Machine-learning estimates, not calculations

* ferroelectric orthorhombic HfO2, Sc-on-Hf substitution adjacent to a Si-on-O substitution: ML-hybrid DFT (HSE06) (remark: shallow levels aren't counted) transition level above valence band (+3/+1) 3.04 eV
* HfZrO4 (Pc), Y-on-Zr substitution adjacent to Li in an interstitial position, ordered alloy structure: ML-predicted hybrid DFT (HSE06) (remark: shallow levels aren't counted) transition level above valence band (+1/0) 0.47 eV
* beta-Ga2O3 (C2/m), F-on-O substitution adjacent to C in an interstitial position: ML-hybrid DFT (HSE06) (remark: shallow levels aren't counted) transition level above valence band (+3/+2) 1.98 eV
* Si, Al at a substitutional site adjacent to a single vacancy: ML-estimated hybrid DFT (HSE06) (remark: shallow levels aren't counted) transition level above valence band (-1/-2) 1.08 eV
* InGaZnO4 (P2/m), Y-on-Ga substitution adjacent to an In monovacancy, ordered alloy structure: surrogate hybrid DFT (HSE06) (remark: shallow levels aren't counted) transition level above valence band (-2/-3) 1.54 eV
* GaN, Ca-on-Ga substitution adjacent to an Y-on-Ga substitution: ML-hybrid DFT (HSE06) (remark: shallow levels aren't counted) transition level above valence band (+1/0) 0.11 eV
* wurtzite AlN (P63mc), vacancy of Al next to interstitial N: ML-hybrid DFT (HSE06) (remark: shallow levels aren't counted) transition level above valence band (-2/-3) 4.39 eV
* 2H-WSe2, O-on-Se substitution adjacent to a Zr-on-W substitution: surrogate hybrid DFT (HSE06) (remark: shallow levels aren't counted) transition level above valence band (0/-1) 0.2 eV
* 4H-SiC (P6_3mc), Ge-on-C substitution adjacent to a vanadium-on-Si substitution: surrogate hybrid DFT (HSE06) (remark: shallow levels aren't counted) transition level above valence band (+1/0) 1.3 eV
* cubic Y2O3, Na-on-Y substitution adjacent to N in an interstitial position: ML-predicted hybrid DFT (HSE06) (remark: shallow levels aren't counted) transition level above valence band (+3/+1) 0.37 eV
* zinc-blende BAs, I-on-As substitution adjacent to a S-on-As substitution: ML-estimated hybrid DFT (HSE06) (remark: shallow levels aren't counted) transition level above valence band (+1/-1) 1.77 eV
* zinc-blende GaP (F-43m), S on P's site next to Ta on Ga's site: ML-hybrid DFT (HSE06) (remark: shallow levels aren't counted) transition level above valence band (+2/+1) 0.61 eV
* α-quartz SiO2, P-on-Si substitution adjacent to a S-on-O substitution: surrogate hybrid DFT (HSE06) (remark: shallow levels aren't counted) transition level above valence band (+1/-1) 5.55 eV
* zircon-type HfSiO4, K-on-Hf substitution adjacent to a Hf monovacancy: ML-predicted hybrid DFT (HSE06) (remark: shallow levels aren't counted) transition level above valence band (-1/-3) 2.09 eV
* sapphire (Al2O3), Sr-on-Al substitution adjacent to an Y-on-Al substitution: ML-hybrid DFT (HSE06) (remark: shallow levels aren't counted) transition level above valence band (0/-1) 1.3 eV
* rutile TiO2 (P42/mnm), Br on O's site next to W on Ti's site: ML-estimated hybrid DFT (HSE06) (remark: shallow levels aren't counted) transition level above valence band (+2/+1) 2.95 eV
* rutile SnO2 (P42/mnm), Mg on Sn's site next to interstitial Co: ML-hybrid DFT (HSE06) (remark: shallow levels aren't counted) transition level above valence band (+2/+1) 0.18 eV
* beta-Si3N4 (P63/m), Mg on Si's site next to interstitial Na: ML-predicted hybrid DFT (HSE06) (remark: shallow levels aren't counted) transition level above valence band (0/-1) 0.83 eV
* bixbyite In2O3 (Ia-3), B on In's site next to Zn on In's site: ML-hybrid DFT (HSE06) (remark: shallow levels aren't counted) transition level above valence band (0/-1) 1.23 eV
* alpha-quartz GeO2 (P3_121), F-on-O substitution adjacent to a Sn-on-Ge substitution: ML-predicted hybrid DFT (HSE06) (remark: shallow levels aren't counted) transition level above valence band (+1/-1) 3.76 eV
* Si2N2O (Cmc2_1), La-on-Si substitution adjacent to a Si monovacancy: ML-estimated hybrid DFT (HSE06) (remark: shallow levels aren't counted) transition level above valence band (-4/-5) 5.09 eV